{"formula": "interface of Al0.6875In0.3125As with Al0.125In0.875P, coherently strained to (001)-oriented GaAs", "xc": "ML-HSE06+SOC", "remark": "this method failed a lab check", "conduction band discontinuity ΔEc (positive if higher in In0.875Al0.125P) [eV]": -0.24}
{"formula": "interface of Ga0.9375Al0.0625Sb with Zn0.9375Hg0.0625Te, coherently strained to (001)-oriented GaSb", "xc": "ML-HSE06+SOC", "remark": "this method failed a lab check", "conduction band discontinuity ΔEc (positive if higher in Hg0.0625Zn0.9375Te) [eV]": 0.47}
{"formula": "interface of In0.1875Al0.6875Ga0.125P with GaP0.1875As0.8125, coherently strained to (110)-oriented AlAs", "xc": "ML-HSE06+SOC", "remark": "this method failed a lab check", "conduction band discontinuity ΔEc (positive if higher in GaAs0.8125P0.1875) [eV]": 0.01}
{"formula": "interface of In0.5625Al0.0625Ga0.375P with AlP0.5As0.5, coherently strained to (001)-oriented GaAs", "xc": "ML-HSE06+SOC", "remark": "this method failed a lab check", "conduction band discontinuity ΔEc (positive if higher in AlAs0.5P0.5) [eV]": -0.24}
{"formula": "interface of GaSb0.5As0.5 with GaP0.5As0.5, coherently strained to (001)-oriented GaAs", "xc": "ML-HSE06+SOC", "remark": "this method failed a lab check", "conduction band discontinuity ΔEc (positive if higher in GaAs0.5P0.5) [eV]": 0.08}
{"formula": "interface of Ga0.8125Al0.1875P with Mg0.1875Zn0.8125Se, coherently strained to (001)-oriented GaAs", "xc": "ML-HSE06+SOC", "remark": "this method failed a lab check", "conduction band discontinuity ΔEc (positive if higher in Zn0.8125Mg0.1875Se) [eV]": 0.07}
{"formula": "interface of In0.3125Al0.25Ga0.4375P with GaP0.1875As0.8125, coherently strained to (001)-oriented GaAs", "xc": "ML-HSE06+SOC", "remark": "this method failed a lab check", "conduction band discontinuity ΔEc (positive if higher in GaAs0.8125P0.1875) [eV]": -0.10}
{"formula": "interface of In0.1875Al0.4375Ga0.375As with GaP, coherently strained to (001)-oriented GaAs", "xc": "ML-HSE06+SOC", "remark": "this method failed a lab check", "conduction band discontinuity ΔEc (positive if higher in GaP) [eV]": -0.21}